Output of a DFT surrogate for possibly hypothetical materials (not calculations)

With ML-r2SCAN, we obtain for a neutral vacant Au site in ScIr4Au3 (Im-3m, No. 229) (Au-rich) a defect formation enthalpy ΔHf of 0.59 eV.
Calculations on a tetragonal YSi2 (001)/InSe (0001) [P63/mmc] stack with ML-r2SCAN+rVV10 with HSE06 band edges (remark: this method failed a lab check) yield an n-type SBH of -0.12 eV.